Output of a DFT surrogate for known or invented materials (not calculations)

Crystal, Symmetry, System, Theory, Remark, Result
Zr3Ru4In, R-3m, (11-20) surface, ML-r2SCAN, -, r²SCAN adsorption energy of F -2.02 eV
Rb2Ca7, P-3m1, (10-10) surface, ML-r2SCAN+rVV10, -, surface energy per unit area 0.35 J/m^2
Ra₂PaAmO₆, Fm3̄m, -, ML-r2SCAN, -, average electron effective mass 9.2 m_e
RbAl₃As₂Se₂, P4̄m2, -, ML-r2SCAN, -, "directionally averaged lattice thermal conductivity κ_l at 300 K for a monoisotopic composition (Peierls–Boltzmann equation, r2SCAN) 4.6 W/m-K"
cubic Ca(100) deposited on tetragonal SrZnF₄(112), -, -, ML-r2SCAN+rVV10 with HSE06 band edges, this method failed a lab check, n-type SBH 0.51 eV
InCuLaS₃, Cmcm, -, ML-r2SCAN, without LO-TO splitting, highest-frequency Γ mode without LO–TO splitting 294 1/cm
ErHf3N4, Pm-3m, -, ML-r2SCAN, -, formation enthalpy -1.93 eV per atom
two-layer YCBr, -, -, ML-r2SCAN+rVV10, this method failed a lab check, interfacial work of separation 0.226 J/m^2
two-layer TaNi₂Se₃, -, -, ML-r2SCAN+rVV10, this method failed a lab check, interfacial work of separation 0.343 J/m^2
Mn2V3O8, C2/m, -, ML-r2SCAN+U, -, bulk elastic modulus 144 GPa
K3ScV2O8, R-3m, -, ML-r2SCAN, -, ε(0) 12.9
amorphous Si₃₂.₃Sr₇.₁O₃₈.₂N₂₂.₄, -, -, an ML model of a learned potential, -, ρ 3.00 g/cm3
bilayer ScS3, -, -, ML-r2SCAN+rVV10, this method failed a lab check, interfacial work of separation 0.339 J/m^2
S in the Al matrix (T = 750 K), -, -, ML-r2SCAN, -, segregation free energy at grain boundaries (ΔF_seg) -1.03 eV
Zn₅Al₄Au, P4/mmm, -, ML-r2SCAN, -, shear modulus G 23.6 GPa
"amorphous germanium-silicon-selenium (26 at.% Ge, 23 at.% Si and 51 at.% Se)", -, -, ML-r2SCAN+D3, a learned potential made the glass, estimated bandgap energy with band tails omitted 1.67 eV
MgCd3Te4, P-43m, "Cd migration by the vacancy mechanism, charge: 2, path: the easiest", ML-r2SCAN+rVV10 on a learned potential's paths, -, E_mig 0.89 eV
SiGe(110) with a ScPt₃ overlayer, -, -, ML-r2SCAN with HSE06 band edges, this method failed a lab check, n-type SBH 0.74 eV
amorphous Ti14Te62Se24, -, -, ML-r2SCAN+rVV10, a learned potential made the glass, energy of formation from the elements -0.20 eV per atom
NaMg₂AlSe₄, Pmn2₁, -, "ML-HSE06, on the structure from r2SCAN+rVV10", -, ε_∞ (HSE06) 4.15
BiCuPdSe₃, P2₁2₁2₁, Mg_Cu, ML-HSE06, further charges may be stable, (+1/0) thermodynamic transition level above the valence band edge 1.00 eV
Mg₂Zr₆Ti₉BN₁₅, C2/c, -, ML-r2SCAN, -, estimated band gap 0.00 eV
TmAl11, I41/amd, -, ML-r2SCAN, -, formation enthalpy -0.09 eV per atom
Mo₃Ag on an a-ZrO₂ substrate, -, -, ML-r2SCAN, a learned potential made the glass, unrelaxed W_sep 1.47 J/m^2
TlMgAs₃S₆, P31c, -, ML-r2SCAN, without LO-TO splitting, highest-frequency Γ mode without LO–TO splitting 409 1/cm
La₂Mg(H₂P₂O₇)₂·2H₂O, P1̄, -, ML-r2SCAN, -, high-frequency dielectric constant 2.70
Ir2FePd9, P4/mmm, -, ML-r2SCAN, -, shear modulus G 73 GPa
NaSb₅O₈, P1̄, -, ML-HSE06+D3, -, formation enthalpy -1.39 eV per atom
Zr in the Pt matrix (T = 900 K), -, -, ML-r2SCAN, -, segregation free energy at grain boundaries (ΔF_seg) -0.14 eV
Ba₃CdNb₂O₉, P3̄m1, Hᵢ, ML-HSE06, further charges may be stable, acceptor ionization energy (0/-1) 4.12 eV
Mg3RhGa, Cmcm, -, ML-r2SCAN, -, shear modulus G 37.7 GPa
"amorphous silicon-tellurium-selenium (3 at.% Si, 12 at.% Te and 85 at.% Se)", -, -, ML-r2SCAN+D3, a learned potential made the glass, form. energy 0.05 eV per atom